formula  symmetry  method  bulk modulus (K) [GPa]
protactinium pentafluoride (PaF5)  C2/c  ML-r²SCAN+rVV10  26
La6Hf6CoNi  P4/mmm  ML-DFT (r2SCAN)  54
BaCs2H2  P-3m1  ML-DFT (r2SCAN)  9
VWRh  C2  ML-DFT (r2SCAN)  267
Ga2SnBi2  P2/c  ML-r²SCAN+rVV10  43
La3MgAlS7  P63  ML-DFT (r2SCAN)  57
GdAlGa2Co31  P6/mmm  ML-DFT (r2SCAN)  182
Sr8Al2In7Si7Ir  P213  ML-DFT (r2SCAN)  47
Y2RhMn2  C2/m  ML-DFT (r2SCAN)  74
Mg2Rh4Pt2B  I4/mmm  ML-DFT (r2SCAN)  199
La6SnS5  P-6m2  ML-r²SCAN+rVV10  75
SrIr3Ge7  R-3c  ML-DFT (r2SCAN)  140
BaMgSi2Sn2  P-3m1  ML-DFT (r2SCAN)  46
Sr3Au4Ga2  C2/m  ML-DFT (r2SCAN)  53
Y4Ir2Pd  R-3m  ML-DFT (r2SCAN)  102
MgTi8S16  P-3m1  ML-r²SCAN+rVV10  40
Mg6AsP2  C2/m  ML-r²SCAN+rVV10  50
LaIr4Sn6  I-42m  ML-DFT (r2SCAN)  134
La2Ru2B2C  C2/m  ML-DFT (r2SCAN)  107
Mn3Ga6Co3S8O4  C2/c  ML-DFT (r2SCAN)  71
Nb2WAl3  P4/mmm  ML-DFT (r2SCAN)  167
BiAg3S4  P-31m  ML-DFT (r2SCAN)  59
La2Ir2Al  C2/c  ML-DFT (r2SCAN)  101
Ni4RuIrSn2  P-6m2  ML-DFT (r2SCAN)  199